Machine-learning estimates.

With ML-DFT-r2SCAN, we obtain for HfZrN2IBr (Pm) an estimated energy band gap of 2.00 eV.
With ML-DFT-r2SCAN, we obtain for Ba3RuO7 (P4/mbm) a bulk modulus B of 78 GPa.
With ML-DFT-r2SCAN, we obtain for the (102) surface of Cu2MgSnTe4 (I-42m) an ionisation energy of 5.10 eV.
Calculations on a neutral As vacancy in Ti12Mo4As15 (P4/mmm) (As-rich) with ML-DFT-r2SCAN yield an E_form of 1.65 eV.
Calculations on PtAl₂ on a 6H-SiC(0001) substrate with ML-DFT-r2SCAN yield an interface energy E_int of 1.92 J m⁻².
With ML-DFT-r2SCAN, we obtain for SrSiN₂ (P2₁/c) (remark: without LO-TO splitting) a highest optical phonon frequency at Γ of 1029 cm⁻¹.
With ML-HSE06 + spin-orbit coupling, we obtain for the CdTe/Hg₀.₁₂₅Mg₀.₈₇₅Se₀.₃₇₅Te₀.₆₂₅ interface on a (001) CdTe substrate (remark: this method failed a lab check) a valence band offset ΔE_v (positive if lower in Hg₀.₁₂₅Mg₀.₈₇₅Se₀.₃₇₅Te₀.₆₂₅) of 0.52 eV.
With ML-DFT-PBEsol, we obtain for La8Ge (I4/mmm) an estimated energy band gap of 0.00 eV.
With ML-r2SCAN+rVV10 with HSE06 band edges, we obtain for Na₂Se(110) [Fm3̄m] covered by BaSiO₃(001) [P2₁2₁2₁] a valence band offset ΔE_v (positive if lower in Na₂Se) of -1.95 eV.
With ML-DFT-r2SCAN, we obtain for CrGeTe₂ (R3̄m) a bulk modulus B of 56 GPa.
With ML-r2SCAN+rVV10, we obtain for Zr-Ta-Y-Mg-O glass (cation ratio Zr:Ta:Y:Mg = 38:26:18:18) (remark: a learned potential made the glass) a Young's modulus of 121 GPa.
Calculations on the v_{Ti}× defect in La₁₉Ti₂Ga₂₆Ru₃ (R3̄m) (μ_Ti at the Ti-rich limit) with ML-DFT-r2SCAN yield an E_form of 1.40 eV.
With ML-DFT-r2SCAN, we obtain for Sc₆As₃P₂O (C2/m) a formation enthalpy of -1.86 eV per atom.
With ML-r2SCAN+rVV10 with HSE06 band edges, we obtain for CuAl(001) [C2/m] on MgIn₂S₄(100) [Fd3̄m] (remark: this method failed a lab check) a Schottky barrier to the conduction band of 0.39 eV.
Calculations on SiB₁.₂₅₆C₀.₁₅₄N₀.₁₅₄ glass (ρ = 2.010 g/cm³) with ML-DFT-r2SCAN (remark: a learned potential made the glass) yield a DC dielectric constant of 16.8.
Calculations on Cu₂ZrTe₂S (P321) with ML-DFT-r2SCAN yield an estimated energy band gap of 0.14 eV.
With ML-r2SCAN and r2SCAN+rVV10, we obtain for Na2SnSe3 (P21/c) a total (electronic + ionic) dielectric constant of 9.4.
With ML-r2SCAN+D3, we obtain for arsenic-antimony-tellurium glass (43 at.% As, 14 at.% Sb and 43 at.% Te) (remark: a learned potential made the glass) a formation energy per atom (ΔE_f) of 0.10 eV per atom.
Calculations on Al-Hf-La-O glass (cation ratio Al:Hf:La = 59:27:14) with ML-r2SCAN+rVV10 (remark: a learned potential made the glass) yield a density ρ of 5.67 g/cm³.
With ML-DFT-r2SCAN, we obtain for Pt₅PbGe (P4/mmm) an intrinsic resistivity at 300 K of 23.8 μΩ cm.
With ML-r2SCAN+rVV10, we obtain for amorphous Zr54Ga26La20 oxynitride with 39% N (remark: a learned potential made the glass) a formation energy per atom (E_form) of -2.52 eV per atom.
Calculations on Sn as a dilute alloying solute in Y (Fm3̄m) with ML-DFT-r2SCAN yield a solution enthalpy referenced to the pure solute element of -1.79 eV.
With ML-r2SCAN+rVV10, we obtain for K3HCl2 (P-3m1) a formation enthalpy of -1.60 eV per atom.
Calculations on NaReS₂ (P6₃/mmc) with ML-DFT-r2SCAN yield an electronic contribution to the dielectric constant from r2SCAN of 8.5.
With ML-r2SCAN+rVV10, we obtain for the (0001) facet of V₅S₈ (P312) a surface energy σ of 0.87 J m⁻².
Calculations on Ba₄Sb₂O(001) [I4/mmm] covered by HfO₂(001) [P4₂/nmc] with ML-r2SCAN+rVV10 with HSE06 band edges yield a valence band offset ΔE_v (positive if lower in Ba₄Sb₂O) of -4.54 eV.
With ML-DFT-r2SCAN, we obtain for LiLaPd6B (P4/nmm) a formation enthalpy of -0.63 eV per atom.
With ML-r2SCAN+rVV10, we obtain for niobium-germanium-arsenic-selenium glass (59 at.% Nb, 13 at.% Ge, 19 at.% As and 9 at.% Se) (remark: a learned potential made the glass) a density ρ of 7.40 g/cm³.
With ML-DFT-r2SCAN, we obtain for B and Tl on each other's sites in Tl2B (Pnma) (charge: 0) an antisite pair formation energy (nearby sites) of 3.34 eV.
With ML-r2SCAN+rVV10 with HSE06 band edges, we obtain for R-3m ScAlCO(01-12) on R-3m YOF(0001) a valence band offset ΔE_v (positive if lower in YOF) of 4.76 eV.
With ML-DFT-HSE06, we obtain for CaHg₂ZnSe₄ (I4̄) an estimated energy band gap of 1.41 eV.
With ML-DFT-r2SCAN, we obtain for LaC₂ on a 4H-SiC(0001) substrate an interface energy E_int of 1.75 J m⁻².